Surrogate-model predictions

[estimated r2SCAN+rVV10] R3m KNO3(11-20)/Fddd RuAl2(001) stack: ideal work of separation (W_sep) = 0.75 J m-2
[estimated r2SCAN+rVV10] Im-3m W(110)/Fm-3m ThN(100) stack: ideal work of separation (W_sep) = 2.71 J m-2
[estimated r2SCAN+rVV10] I-4 ZnAl2Se4(100)/Pnma CaTiO3(010) stack: ideal work of separation (W_sep) = 0.39 J m-2
[estimated r2SCAN+rVV10] ZrSiO4(101)/Be(0001) interface (remark: this method failed a lab check: a work of adhesion's change between two substrates): separation work = 1.19 J m-2
[estimated r2SCAN+rVV10] Fd-3m MgCu2(111) on P-6m2 WC(11-20): ideal work of separation (W_sep) = 3.4 J m-2
[estimated r2SCAN+rVV10] P63/mmc C(0001)/Pnnm CuSe2(001) stack: ideal work of separation (W_sep) = 0.28 J m-2
[estimated r2SCAN+rVV10] NbB(111)/Na(110) interface (remark: this method has passed no lab check, and failed one on pairs that react): separation work = 1.32 J m-2
[estimated r2SCAN+rVV10] P4/mmm NbIr(101)/Fm-3m NaBr(110) stack (remark: this method failed a lab check: work of separation): ideal work of separation (W_sep) = 0.68 J m-2
[estimated r2SCAN+rVV10] P63/mmc Os(10-11)/Fm-3m YN(100) stack (remark: this method failed a lab check: work of separation): ideal work of separation (W_sep) = 2.21 J m-2
[estimated r2SCAN+rVV10] P63mc ZnO(11-20) on I-42d CuAlS2(101): ideal work of separation (W_sep) = 1.2 J m-2
[estimated r2SCAN+rVV10] F-43m YPtSb(100) on Fm-3m KCl(100): ideal work of separation (W_sep) = 0.57 J m-2
[estimated r2SCAN+rVV10] I4/mcm Pt3Ge(211) on P6/mmm BaAg5(11-21): ideal work of separation (W_sep) = 2.42 J m-2